Machine-learning estimates, not calculations

[ML-HSE06] ferroelectric orthorhombic HfO2, Fe–Ti defect pair (Fe_{Hf}–Ti_{Hf}): E_bind ((Fe_{Hf}–Ti_{Hf})^0 formed from Fe_{Hf}^0 + Ti_{Hf}^0, energy released on pairing) = 0.16 eV